Task: estimate the ML-r2SCAN result for a-ZrO2 covered by crystalline Ti3WC4, with 7 O/nm² at the interface (remark: a learned potential made the glass; this method failed a lab check).
Answer: effective work function 3.82 eV

Q: What does an ML model of a learned potential give for amorphous Ta oxynitride with 20% N?
A: The density is 6.09 g/cm³.

Task: estimate the ML-r2SCAN+rVV10 result for monoclinic Bi2ScK3 [C2].
Answer: hole mass 1.76 m_e

Task: estimate the ML-r2SCAN result for rhombohedral CaSrSi3BrN5 [R3m] (remark: without LO-TO splitting).
Answer: highest zone-center phonon frequency 1037 cm-1

Task: estimate the ML-r2SCAN+rVV10 result for CuAl(11-2) on top of MgB4(100) (remark: this method failed a lab check).
Answer: work of separation 1.88 J/m²

Task: estimate the ML-r2SCAN+rVV10 result for bilayer NbO2Br (remark: this method failed a lab check).
Answer: work of separation 0.251 J/m²

Task: estimate the ML-r2SCAN+rVV10 result for rhombohedral UCe3Rb4Cs2Se16 [R-3m].
Answer: shear modulus 11.6 GPa

Q: What does ML-r2SCAN give for Sb at infinite dilution in cubic palladium [Fm-3m]?
A: The heat of solution from its element is -1.73 eV.

Q: What does ML-r2SCAN give for the (10-10) surface of BiTiSbO6 [P63mc] (from the bulk band edges)?
A: The ionization energy is 6.36 eV.

Task: estimate the ML-r2SCAN result for tetragonal Bi2Cu2Nb3 [P4/mmm].
Answer: bulk modulus 48.9 GPa

Q: What does ML-RPBE give for the (021) face of orthorhombic CoTiB [Pnma]?
A: The adsorption energy of H by RPBE is -0.89 eV.

Task: estimate the ML-r2SCAN result for the (011) surface of Sn7GeO16 [C2].
Answer: surface energy 1.34 J/m2

Task: estimate the ML-r2SCAN result for cubic In4Sc4Ba3 [I-43m].
Answer: plasma frequency 1.08 eV

Task: estimate the ML-r2SCAN result for LaZn3As3 [Pnma].
Answer: shear modulus 37.1 GPa

Task: estimate the ML-r2SCAN result for a neutral O monovacancy in trigonal scandium tellurate [P321] (O-rich).
Answer: formation energy 3.29 eV

Q: What does ML-r2SCAN give for the (110) face of orthorhombic Mo3Zr5N [Cmm2]?
A: The work function is 3.51 eV.